Learned estimates of DFT results for known or invented materials:

formula; space group; system; functional; remark; result
TiTa₃C₂; #6; (11-1) facet; ML-r²SCAN; -; E_vac − E_F 4.1 eV
β-Ga2O3/β-AlGaO3 on β-Al0.25In0.25Ga1.5O3(001); -; -; an ML model of a dielectric-dependent hybrid + spin-orbit coupling; this method failed a lab check; CBO (second layer relative to the first layer) 0.9 eV
U₂Ag₂As₃O; #129; -; ML-r²SCAN; -; ΔH_f -1.1 eV atom⁻¹
AcSnAsO₆; #163; -; ML-r²SCAN; -; clamped-ion dielectric permittivity ε(∞) 3.6
stack of two HfMoS₄ monolayers; -; -; ML-r2SCAN+rVV10; this method failed a lab check; W_sep 0.32 J m-2
amorphous 76.5SiO₂–23.5Ta₂O₅ (mol%); -; -; ML-r2SCAN with HSE06's shift; "a learned potential made the glass; this method failed a lab check"; predicted optical band gap (Tauc) 5.2 eV
Ni₂ZnGeS₄; #31; Va_{Ni}⁰, Ni-rich limit; ML-r²SCAN; -; defect formation enthalpy ΔH_f 0.5 eV
amorphous Hf25Te69Si6; -; -; ML-r2SCAN+rVV10; a learned potential made the glass; E 28 GPa
BaTh(BO₃)₂; #148; Cr_{O}; ML-HSE; further charges may be stable; (+/0) donor level above the valence band 3.4 eV
Sr₆MnGa(BO₃)₆; #2; -; ML-r2SCAN+U and HSE06; -; ε(0) 10
MgAl₂C₂; #164; P_{C}; an ML model of the study of a defect (r2SCAN, against HSE06's band edges); further charges may be stable; formation energy of the defect with the Fermi level at mid-gap, under growth conditions that favour it 1.9 eV
NaSCN; #62; (100) facet, from the bulk band edges; ML-r2SCAN+rVV10; -; VBM depth below vacuum 6.1 eV